Surrogate-model predictions

Li on Al's site next to interstitial F in θ-Al2O3 (C2/m) was studied in ML-HSE, where its Eb ((Li_Al–Fᵢ)[0] from Li_Al[0] + Fᵢ[0], positive means attraction) equals 1.54 eV.
Within ML-estimated HSE, a Be-on-Si substitution adjacent to a Fe-on-Si substitution in α-quartz silica is found to have an Eb ((Be_Si–Fe_Si)[2-] from Be_Si[1-] + Fe_Si[1-], positive means attraction) of 0.15 eV.